Surrogate-model predictions

According to ML-predicted HSE06, a Hf–Fe defect pair (HfGa–FeGa) in α-GaN (remark: shallow levels aren't counted) has a (+/0) charge transition level above the VBM of 2.14 eV. According to surrogate HSE06, Fe on Zr's site next to interstitial Be in monoclinic ZrO2 (P21/c) (remark: shallow levels aren't counted) has a (0/2−) charge transition level above the VBM of 4.83 eV. At the ML-estimated HSE06 level, a F–Pd defect pair (F_i–Pd_Si) in diamond cubic Si (Fd-3m) (remark: shallow levels aren't counted) shows a (+/0) charge transition level above the VBM of 0.62 eV. According to ML-HSE06, Be on Al's site next to interstitial Mn in α-Al2O3 (R-3c) has an E_bind (positive = bound) for neutral defects of 5.49 eV. According to ML-predicted HSE06, a Mn–N defect pair (Mn_i–N_O) in baddeleyite-type HfO2 has an E_bind (positive = bound) for N_O^× + Mn_i^••• -> (N_O–Mn_i)^••• of 1.87 eV. At the surrogate HSE06 level, a Fe–Fe defect pair (Fe_i–Fe_Ga) in beta-Ga2O3 (remark: shallow levels aren't counted) shows a (0/−) charge transition level above the VBM of 4.18 eV. At the estimated r2SCAN level, vacancy-assisted diffusion of substitutional O on Si sites in 4H-SiC (doubly negative) shows a migration barrier of 6.18 eV. According to estimated HSE06, a Ba–As defect pair (BaC–AsC) in cubic diamond (C) has an E_bind (positive = bound) for As_C^• + Ba_C′ -> (As_C–Ba_C)^× of 2.05 eV. According to ML-estimated HSE06, a Na–vacancy defect pair (Na_i–V_Zr) in monoclinic ordered Hf0.5Zr0.5O2 (Pc) (long-range-ordered alloy) (remark: shallow levels aren't counted) has a (−/3−) charge transition level below the CBM of 3.86 eV. At the ML-predicted HSE06 level, a Ti–Mn defect pair (TiGe–MnGe) in quartz-type GeO2 (remark: shallow levels aren't counted) shows a (+/0) charge transition level above the VBM of 2.26 eV. According to ML-predicted HSE06, a N–Fe defect pair (N_i–Fe_i) in quartz (SiO2) (P3221) (remark: shallow levels aren't counted) has a (0/−) charge transition level above the VBM of 6.03 eV.